Machine-learning estimates, not calculations

When the Li-on-Sn substitution and Sb on the Sn sublattice side by side in romarchite (SnO) is calculated with surrogate HSE06, the charge-conserving binding energy for Li_Sn(-1) + Sb_Sn(+1) → Li_Sn–Sb_Sn(0) is 0.31 eV. We ran ML-HSE06 on the Ga_Si-Re_Si complex in α-quartz SiO2 and found that its equilibrium binding energy at mid-gap is 1.17 eV. When substitutional Cd on the In sublattice beside substitutional Ag on the Ga sublattice in InGaZnO4 [P2/m] (an ordered alloy) is calculated with ML-predicted HSE06 (remark: shallow levels aren't counted), the ε(-2/-3) above the valence band maximum is 1.93 eV. We ran surrogate HSE06 on La substituting for Sr next to substitutional Zn on the Ti sublattice in tetragonal SrTiO3 [I4/mcm] and found that its defect-pair binding energy for La_Sr(+1) + Zn_Ti(0) → La_Sr–Zn_Ti(+1) is 0.02 eV.